These calculated values have been blurred a little, so none is exact

With approximate HSE06, we obtain for Au on Si's site next to In on Si's site in diamond cubic Si (Fd-3m) an acceptor level (1-/0) below Ec of 0.42 eV.
With approximate r2SCAN, we obtain for vacancy-assisted diffusion of substitutional Ag on Ni sites in fcc Ni a migration barrier for 3D percolation of 1.85 eV.
Calculations on vacancy-assisted diffusion of substitutional Ga on Mg sites in rocksalt MgO (singly negative) with approximate HSE06 yield a migration barrier for 3D percolation of 1.68 eV.
Calculations on Y migration by the vacancy mechanism in GaSb (F-43m) (zinc-blende, on Ga's site, paired with a vacancy of Ga, charge -3) with approximate r2SCAN (remark: The lowest form's or the saddle's largest moves, in the smaller cell and then in HSE06, add up to over 0.8 Å, so HSE06's value is less sure) yield a migration barrier for 3D percolation of 2.39 eV.
Calculations on Cr diffusing interstitially in wurtzite BeO (net charge 0, unpaired electrons: 4) with approximate r2SCAN yield a migration barrier for 3D percolation of 1.46 eV.
With approximate HSE06, we obtain for an oxygen–silicon divacancy in Si₂N₂O (Cmc2₁) (remark: the host may rearrange around v_Si(-2); v_Si can rearrange into a lower defect) a binding energy Eb ((V_O–V_Si)²⁻ formed from V_O⁰ + V_Si²⁻, > 0 is attractive) of 2.9 eV.
With approximate HSE06, we obtain for a defect pair of Be at the Ga position and Ca at the Ga position in wurtzite GaN (P6₃mc) a double acceptor level (2-/1-) below Ec of 2.11 eV.
With approximate HSE06, we obtain for a defect pair of Cl at the O position and Zn at the Ga position in monoclinic Ga₂O₃ a donor level (0/1+) above Ev of 0.86 eV.
With approximate HSE06, we obtain for Mg on Al's site next to Zn on Al's site in alpha-Al2O3 (R-3c) a binding energy Eb ((Mg_Al–Zn_Al)²⁻ formed from Mg_Al¹⁻ + Zn_Al¹⁻, > 0 is attractive) of -0.47 eV.
With approximate HSE06, we obtain for Ta diffusing interstitially in wurtzite ZnO (net charge +5) (remark: In r2SCAN a form with the displaced host atom further from the guest, or the host further rearranged, lies up to 0.8 eV below the lowest compact form) a migration barrier in the (0 0 1) plane of 1.67 eV.
Calculations on a defect pair of Ca at the La position and N at the O position in rhombohedral AlLaO₃ (R3̄c) with approximate HSE06 yield a binding energy Eb (n-type limit, EF = Ec, > 0 is attractive) of 0.04 eV.
With approximate HSE06, we obtain for La on Hf's site next to N on O's site in HfZrO4 (Pc) (an ordered alloy) a transition level (2-/0) above Ev of 2.29 eV.
Calculations on a defect pair of Nb at the Zr position and Si at the Zr position in monoclinic ZrO₂ (P2₁/c) with approximate HSE06 yield a binding energy Eb (EF = Ev + Eg/2, > 0 is attractive) of 0.29 eV.
Calculations on a defect pair of S at the O position and Zr at the Si position in alpha-quartz SiO₂ (P3₂21) with approximate HSE06 (remark: S_O–Zr_Si(+3) may not be converged; S_O(+2) may not be converged; the host may rearrange around S_O(+2)) yield a binding energy Eb ((S_O–Zr_Si)³⁺ formed from S_O²⁺ + Zr_Si⁰ + h⁺, > 0 is attractive) of 2.9 eV.
With approximate HSE06, we obtain for Al on Ge's site next to interstitial O in diamond-cubic Ge (Fd-3m) a binding energy Eb (p-type limit, EF = Ev, > 0 is attractive) of 0.41 eV.
With approximate HSE06, we obtain for a defect pair of S at the O position and a Cu interstitial in baddeleyite-type HfO₂ (remark: a level of S_O–Cu_i may be missing) a binding energy Eb (n-type limit, EF = Ec, > 0 is attractive) of 0.76 eV.